NbMo8 (332) (space group I4/mmm); ML-r²SCAN; work function Φ 4.0 eV
Na3Te2I (10-10) (space group P63/mmc), from the bulk band edges; ML-HSE; valence band maximum below the vacuum level 4.4 eV
CdInAlSe4 (101) (space group I-4); ML-r²SCAN; valence band maximum below the vacuum level 6.0 eV
Ca2Co(PO4)2 (space group P21); ML-HSE06, on the structure from r2SCAN+U; high-frequency dielectric constant ε_∞ 2.7
melt-quenched amorphous (Al2O3)0.74(Ga2O3)0.26; ML-r²SCAN (remark: a learned potential made the glass); estimated bandgap with tail states 3.7 eV
BaSrHgP2 (space group Cmc21); ML-r2SCAN+rVV10; average electron effective mass 0.19 m_e
Fm-3m Pt(111)/P4/nmm CaHI(001) interface; ML-r2SCAN+rVV10 with HSE06 band edges (remark: this method failed a lab check); electron Schottky barrier 1.8 eV
a-Co86Al14 (at.%); ML-r²SCAN (remark: a learned potential made the glass); energy of formation ΔE_f 0.0 eV per atom